Surrogate-model predictions

TeO3(0001)/ZnGeO3(0001) junction by ML-estimated r2SCAN+rVV10 → work of separation per unit area 2 J m-2
TiAl(110)/Ta2C(0001) junction by ML-estimated r2SCAN+rVV10 → work of separation per unit area 4.4 J m-2
RbHoS2(0001)/Ge2As2Te5(0001) junction by ML-estimated r2SCAN+rVV10 → work of separation per unit area 0.3 J m-2
OsB2(110) covered by Pt(001) by ML-estimated r2SCAN+rVV10 (remark: this method has passed no lab check, and failed one on pairs that react) → interface separation energy 4.5 J m-2
Fm-3m Ir(100) on P-3m1 AgScSe2(10-12) by ML-estimated r2SCAN+rVV10 (remark: this method failed a lab check: work of separation) → work of separation per unit area 2.3 J m-2
Cu2ZnSnS4(001)/SrTiO3(100) junction by ML-estimated r2SCAN+rVV10 → work of separation per unit area 1.2 J m-2
P4/mmm CuAu(101) on P63/m LaBr3(11-20) by ML-estimated r2SCAN+rVV10 (remark: this method failed a lab check: work of separation) → work of separation per unit area 0.4 J m-2
PdAs2(110)/MoC(10-10) junction by ML-estimated r2SCAN+rVV10 → work of separation per unit area 2.4 J m-2
Ir3Si(101)/Mo2C(010) junction by ML-estimated r2SCAN+rVV10 → work of separation per unit area 5 J m-2
Au(100)/HfGe2(010) junction by ML-estimated r2SCAN+rVV10 → work of separation per unit area 2.7 J m-2
Ag3Sn(001)/Rh(100) junction by ML-estimated r2SCAN+rVV10 → work of separation per unit area 3.3 J m-2
Ibam SiS2(100) on R-3m Sr3V2O8(0001) by ML-estimated r2SCAN+rVV10 → work of separation per unit area 0.2 J m-2